Predictions of a model fitted to DFT for real and hypothetical materials (not first-principles results):

Compound & Theory & Remark & Electron barrier from the first layer into the second [eV] \\
\hline
InAs/In0.8125Ga0.1875As on GaSb(001) & ML-HSE06 + SOC & this method failed a lab check & 0.01 \\
Hg$_{0.25}$Zn$_{0.75}$Se/MgS$_{0.875}$Se$_{0.125}$ on a (001) InP substrate & ML-HSE06 + SOC & this method failed a lab check & 1.30 \\
Al$_{0.875}$Ga$_{0.125}$As$_{0.3125}$Sb$_{0.6875}$/In$_{0.3125}$Al$_{0.6875}$P on a (001) GaAs substrate & ML-HSE06 + SOC & this method failed a lab check & -0.06 \\
In$_{0.9375}$Ga$_{0.0625}$As/In$_{0.75}$Al$_{0.25}$P on a (001) In$_{0.25}$Al$_{0.75}$As substrate & ML-HSE06 + SOC & this method failed a lab check & 0.83 \\
Si$_{0.71875}$Ge$_{0.28125}$/Si$_{0.6875}$Ge$_{0.3125}$ on a (110) GaAs substrate & ML-HSE06 + SOC & this method failed a lab check & 0.03 \\
In0.25Al0.3125Ga0.4375N/In0.1875Ga0.8125Sb on GaN(0001) & ML-HSE06 + SOC & this method failed a lab check & -0.08 \\
GaAs$_{0.9375}$P$_{0.0625}$/Cd$_{0.4375}$Mg$_{0.5625}$S$_{0.5}$Se$_{0.5}$ on a (001) InP substrate & ML-HSE06 + SOC & this method failed a lab check & 0.26 \\
Si/Si$_{0.34375}$Ge$_{0.65625}$ on a (110) Ge substrate & ML-HSE06 + SOC & this method failed a lab check & 0.39 \\
GaP/In$_{0.3125}$Al$_{0.6875}$As$_{0.5625}$Sb$_{0.4375}$ on a (001) GaSb substrate & ML-HSE06 + SOC & this method failed a lab check & 0.77 \\
ZnTe/AlAs on a (110) GaAs substrate & ML-HSE06 + SOC & this method failed a lab check & -0.28 \\
In$_{0.25}$Ga$_{0.75}$P/Al$_{0.9375}$Ga$_{0.0625}$As on a (110) AlAs$_{0.0625}$P$_{0.9375}$ substrate & ML-HSE06 + SOC & this method failed a lab check & -0.42 \\
Si$_{0.0625}$Ge$_{0.9375}$/Al$_{0.25}$Ga$_{0.75}$As on a (001) GaAs substrate & ML-HSE06 + SOC & this method failed a lab check & 0.15 \\
MgSe$_{0.125}$Te$_{0.875}$/MgTe on a (001) InAs$_{0.75}$Sb$_{0.25}$ substrate & ML-HSE06 + SOC & this method failed a lab check & 0.15 \\
InAs$_{0.3125}$P$_{0.6875}$/In$_{0.625}$Al$_{0.125}$Ga$_{0.25}$As on a (001) InP substrate & ML-HSE06 + SOC & this method failed a lab check & -0.09 \\
GaSb/GaAs0.5Sb0.5 on InAs(001) & ML-HSE06 + SOC & this method failed a lab check & -0.44 \\
AlAs$_{0.375}$Sb$_{0.625}$/InP on a (110) InP substrate & ML-HSE06 + SOC & this method failed a lab check & -0.51 \\
InSb/InP$_{0.875}$Sb$_{0.125}$ on a (001) InP$_{0.3125}$Sb$_{0.6875}$ substrate & ML-HSE06 + SOC & this method failed a lab check & -0.39 \\
In$_{0.3125}$Al$_{0.6875}$As$_{0.375}$P$_{0.625}$/Al$_{0.1875}$Ga$_{0.8125}$As on a (001) GaAs substrate & ML-HSE06 + SOC & this method failed a lab check & 0.03 \\
Hg$_{0.0625}$Cd$_{0.1875}$Mg$_{0.75}$Se/GaAs$_{0.8125}$P$_{0.1875}$ on a (001) GaAs substrate & ML-HSE06 + SOC & this method failed a lab check & 0.07 \\
GaAs$_{0.375}$Sb$_{0.625}$/In$_{0.6875}$Ga$_{0.3125}$As on a (001) InP substrate & ML-HSE06 + SOC & this method failed a lab check & -0.63 \\
InSb/Cd0.125Mg0.875Te on CdTe(110) & ML-HSE06 + SOC & this method failed a lab check & 1.17 \\
In$_{0.5625}$Ga$_{0.4375}$As/In$_{0.75}$Ga$_{0.25}$As$_{0.125}$P$_{0.875}$ on a (001) In$_{0.035}$Al$_{0.965}$As substrate & ML-HSE06 + SOC & this method failed a lab check & 0.30 \\
Si$_{0.09375}$Ge$_{0.90625}$/AlAs$_{0.9375}$P$_{0.0625}$ on a (001) Ge substrate & ML-HSE06 + SOC & this method failed a lab check & -0.08 \\
Al$_{0.6875}$Ga$_{0.3125}$As/GaAs$_{0.0625}$Sb$_{0.9375}$ on a (001) InP substrate & ML-HSE06 + SOC & this method failed a lab check & 0.16 \\